* Co5 La12 Ni1 [C2/m]: ML-r²SCAN+rVV10 formation energy 0.01 eV/atom
* Ag2SiS3 [Cmc21], (100) surface: ML-BEEF-vdW, on RPBE's structures BEEF-vdW nitrogen adsorption energy E_ads 2.30 eV
* F4 Li1 Nb1 O1 [P4/n]: ML-r²SCANh high-frequency relative permittivity 2.32
* Tl3SbS3 [R3m], Pb on Tl's site: ML-r²SCAN+rVV10 with HSE06 band edges (remark: further charges may be stable) (0/+1) donor level above the valence band 1.72 eV
* C14H10F3PO [P-1]: ML-HSE06 estimated electronic band gap 4.30 eV
* Cu1 Pt1 Ti4 [P4/mmm]: ML-r²SCAN intraband plasma frequency 3.64 eV
* HgVTeO6 [I212121]: ML-r²SCAN (remark: without LO-TO splitting) top zone-centre optical mode 822 cm^-1
* Cr (elemental chromium) [Im-3m], dilute-limit Si incorporation: ML-r²SCAN impurity solution energy relative to its pure element -0.51 eV
* ScCoRuAl [F-43m]: ML-r²SCAN bulk modulus 146 GPa
* β-wolfram, dilute-limit Mn incorporation: ML-r²SCAN impurity solution energy relative to its pure element 0.48 eV
* Ga6Ge13Se54S27 glass (at.%): ML-r²SCAN+D3 (remark: a learned potential made the glass) per-atom formation energy -0.12 eV/atom
* Bi3 In1 O14 Pa2 Se1 Zn1 [P-1]: ML-r²SCAN formation energy -2.07 eV/atom
* F8 N4 P3 Sb1 [P2_1], vacant F site (Va_F): ML-HSE06 (remark: further charges may be stable) acceptor ionization energy (-1/0) 3.28 eV
* Mg4 S5 Zn1 [I-4m2], (116) surface plane, from the bulk band edges: ML-r²SCAN IP 6.58 eV
* ScGe on 6H-SiC(0001): ML-r²SCAN interfacial energy 1.74 J/m²
* (ZrO2)0.4(GeO2)0.31(HfO2)0.29 glass: ML-r²SCAN (remark: a learned potential made the glass) DC dielectric constant 16.2
* CsLaTa2O7 [I-4m2], (001) surface: ML-r²SCAN IP 4.01 eV
* CoPd2 [I4/mmm]: ML-r²SCAN intraband plasma frequency 6.66 eV
* CdF2(110) covered by V(110): ML-r²SCAN+rVV10 with HSE06 band edges n-type Schottky barrier height -0.07 eV
* MgGeAs2 [I-42d], Mg migration by the vacancy mechanism, charge: 2, path: the easiest: ML-HSE06 on a learned potential's paths migration energy barrier 0.68 eV
* Be2 O5 Zn3 [P3], (20-21) surface plane: an ML model of the study of adsorption in HSE06 (starting from r²SCAN's structures) hydrogen adsorption energy calculated with the HSE06 hybrid functional 0.47 eV
* Ag2 Al2 S1 Te3 [C2], O replacing Te (O_Te), growth conditions most conducive to defect formation: ML-r²SCAN+rVV10 with HSE06 band edges (remark: further charges may be stable) midgap formation energy 2.31 eV
* C6 Ge2 Hf10 Pb6 Zr1 [P4mm]: ML-r²SCAN bulk modulus 73 GPa
* Cr1 F6 Y1 [Fm-3m], (100) surface plane, from the bulk band edges: ML-r²SCAN+U IP 8.60 eV
* Ag1 Rh1 Sm2 [Fm-3m]: ML-r²SCAN electrical resistivity at 300 K 20.2 μΩ·cm
* bilayer TaMn2Te3: ML-r²SCAN+rVV10 (remark: this method failed a lab check) energy per unit area required to separate the layers 0.333 J/m²
* N5 Pt2 [R-3m]: ML-r²SCAN bulk modulus 150 GPa
* (TiO2)0.781(HfO2)0.15(Nb2O5)0.07 glass: ML-r²SCAN+rVV10 (remark: a learned potential made the glass) mass density 4.89 g cm⁻³
* Mg1 O2 Sr1 [P4/nmm]: ML-HSE06 estimated electronic band gap 4.78 eV
* Al2 Au3 Co3 [P4/mmm], (104) surface plane: ML-r²SCAN work function Φ 4.85 eV
* Fe3 Os1 [P6_3/mmc]: ML-r²SCAN estimated electronic band gap 0.00 eV
* Au3 La1 Ni2 Sb4 [P3m1], (11-20) surface plane: ML-r²SCAN+rVV10 work function Φ 4.43 eV